{"compound": "Zr₆Cs₄BBr₁₇", "space_group": "#1", "method": "ML-HSE06", "estimated minimum direct band gap [eV]": 1.57}
{"compound": "Y₂Ca₂Se₅", "space_group": "#166", "method": "ML-r2SCAN", "estimated minimum direct band gap [eV]": 2.60}
{"compound": "ZnNaCsS₂", "space_group": "#15", "method": "ML-r²SCAN+rVV10", "estimated minimum direct band gap [eV]": 3.12}
{"compound": "Ti₃Y₈H₃₂F₄", "space_group": "#2", "method": "ML-HSE06", "estimated minimum direct band gap [eV]": 2.32}
{"compound": "In₂TlRb₃O₆", "space_group": "#12", "method": "ML-HSE06", "estimated minimum direct band gap [eV]": 2.99}
{"compound": "CoZnP₂O₇", "space_group": "#14", "method": "ML-HSE06", "estimated minimum direct band gap [eV]": 4.91}
{"compound": "C₁₁H₁₁ClN₅O₇Re", "space_group": "#2", "method": "ML-r²SCAN+rVV10", "estimated minimum direct band gap [eV]": 2.93}
{"compound": "BiSnCdF₉", "space_group": "#2", "method": "ML-r²SCAN+rVV10", "estimated minimum direct band gap [eV]": 4.80}
{"compound": "CsTmZnS3", "space_group": "Cmcm", "method": "ML-r²SCAN+rVV10", "remark": "4f levels left out", "estimated minimum direct band gap [eV]": 3.13}
{"compound": "AgGdP₄O₁₂", "space_group": "#14", "method": "ML-r2SCAN", "estimated minimum direct band gap [eV]": 4.11}
{"compound": "ZrSnNb2(PaO4)6", "space_group": "R3", "method": "ML-r²SCANh", "estimated minimum direct band gap [eV]": 4.22}
{"compound": "BaAcTcN4", "space_group": "P21/m", "method": "ML-r2SCAN", "estimated minimum direct band gap [eV]": 2.36}
{"compound": "Na₂SiO₃ (disodium metasilicate)", "space_group": "#36", "method": "ML-r2SCAN", "estimated minimum direct band gap [eV]": 4.89}
{"compound": "SrMgF₄ (strontium magnesium tetrafluoride)", "space_group": "#8", "method": "ML-HSE06", "estimated minimum direct band gap [eV]": 8.85}
{"compound": "Na₂SrC₂O₆", "space_group": "#148", "method": "ML-HSE06", "estimated minimum direct band gap [eV]": 6.29}
{"compound": "RbUI6", "space_group": "R-3", "method": "ML-HSE06", "estimated minimum direct band gap [eV]": 1.76}
{"compound": "VNaF₆", "space_group": "#12", "method": "ML-HSE06", "estimated minimum direct band gap [eV]": 5.09}
{"compound": "PaPO₅", "space_group": "#57", "method": "ML-HSE06", "estimated minimum direct band gap [eV]": 4.70}
{"compound": "RbSnI₃ (rubidium tin triiodide)", "space_group": "#127", "method": "ML-r²SCAN+rVV10", "estimated minimum direct band gap [eV]": 0.58}
{"compound": "PuRb₂O₃", "space_group": "#13", "method": "ML-HSE06", "estimated minimum direct band gap [eV]": 2.88}
{"compound": "AgAlTe₂ (silver aluminum ditelluride)", "space_group": "#14", "method": "ML-r²SCAN+rVV10", "estimated minimum direct band gap [eV]": 1.64}
{"compound": "ScRbAs₂O₇", "space_group": "#19", "method": "ML-r2SCAN", "estimated minimum direct band gap [eV]": 4.63}
{"compound": "EuCaSc3O7", "space_group": "Cmme", "method": "ML-HSE06", "estimated minimum direct band gap [eV]": 3.17}
{"compound": "MoLiNaBr₆", "space_group": "#163", "method": "ML-HSE06", "estimated minimum direct band gap [eV]": 1.20}
{"compound": "URb₄O₅", "space_group": "#2", "method": "ML-HSE06", "estimated minimum direct band gap [eV]": 4.09}
{"compound": "CuAuGaO4", "space_group": "P21/c", "method": "ML-r2SCAN", "estimated minimum direct band gap [eV]": 1.03}
{"compound": "LiLaBaSe₂S", "space_group": "#63", "method": "ML-r²SCAN+rVV10", "estimated minimum direct band gap [eV]": 2.33}
{"compound": "Ga₃Zn₄BSb₄S₄", "space_group": "#25", "method": "ML-r2SCAN", "estimated minimum direct band gap [eV]": 0.53}
{"compound": "SbPO5", "space_group": "P21/c", "method": "ML-r²SCAN+U+rVV10", "estimated minimum direct band gap [eV]": 3.44}
{"compound": "Sn₄GaInCs₂", "space_group": "#4", "method": "ML-HSE06", "estimated minimum direct band gap [eV]": 0.86}
{"compound": "Cr2GeO4", "space_group": "Fddd", "method": "ML-GW (G0W0@r²SCAN)", "estimated minimum direct band gap [eV]": 3.19}
{"compound": "ZrSc₂O₅", "space_group": "#9", "method": "ML-HSE06", "estimated minimum direct band gap [eV]": 5.90}